Estimates, from a fitted model

Columns: ML-estimated highest optical mode frequency [cm⁻¹]; ML-estimated formation enthalpy [eV/atom]; ML-estimated volume per atom [Å³]; ML-estimated Debye characteristic temperature [K]; ML-estimated melting temperature T_m [kelvin]
Na2EuBeSb2 (sodium europium beryllium antimonide) is 431 -0.63 26.7 213 1149
MnAsSeO2 is 619 -1.24 16.97 263 957
GdRhAs is 238 -1.17 19.34 239 1763
LiErGeO4 is 819 -2.85 12.16 449 1743
Ba10Mg3Zr2S3O26 is 927 -3.03 14.74 398 1825
Zn3Fe2S6O18 is 1157 -1.52 12.70 374 897
KSm(WO4)2 is 924 -2.71 13.59 316 1585
P2S5 is 631 -0.24 25.2 210 549
tetragonal Sn0.83Al0.17O1.984H0.019 (P42/mnm) is 870 -2.14 11.20 574 1931
BaY12O19 (barium yttrium oxide) is 639 -3.89 14.75 481 2505
SrZn8P6 (strontium zinc phosphide) is 318 -0.51 18.85 359 1479
SrPr2Gd2Ir2O11 is 693 -2.77 13.55 358 1988
Cs2FeMn3O8 (cesium iron manganese oxide) is 723 -1.96 15.41 315 1464
BeGeAs2 is 555 -0.21 19.59 410 1392
Rb3As0.95P0.05O4 is 870 -1.98 19.69 227 1211
SrTiSiTe3O11 is 945 -2.16 14.07 369 1200